Surrogate-model predictions

hexagonal La2O3, interstitial Br with charge -1 / estimated r2SCAN / migration enthalpy: 0.9 eV
GeO2 (P3121), Sb(i), q = -1, α-quartz / estimated r2SCAN / energy barrier for diffusion (excluding formation): 1.17 eV
zinc-blende ZnTe, Mn atom at an interstitial site with charge +2 / surrogate HSE06 / activation energy for migration: 0.63 eV
YOF, interstitial Pt atoms, q = +1, rhombohedral / estimated r2SCAN / migration barrier: 1.71 eV
ZnSe (F-43m), In_i in charge state +1, zinc-blende / ML-predicted r2SCAN / migration enthalpy: 0.94 eV
HfZrO4, Ta(i)(+5), ordered ferroelectric / ML-predicted HSE06 / migration enthalpy: 2.45 eV
Ge, C on Ge moving with a neighbouring V_Ge carrying total charge +1, diamond-cubic / estimated r2SCAN / activation energy for migration: 2.26 eV
β-Ga2O3, C_Ga–V_Ga complex in charge state -2 / surrogate r2SCAN / long-range migration barrier: 2.95 eV
β-Si3N4, Sn_i^+1 / ML-predicted r2SCAN / activation energy for migration: 0.14 eV
HfSiO4, interstitially diffusing W in the 0 charge state, zircon-type / ML-predicted HSE06 / rate-limiting migration barrier: 1.22 eV
LaAlO3 (R-3c), migration of interstitial Ca, rhombohedral, charge +2 / ML-estimated r2SCAN / migration barrier: 1.64 eV
garnet Y3Al5O12, diffusing Mo interstitials with charge +2 / ML-predicted r2SCAN / hopping barrier for long-range diffusion: 1.22 eV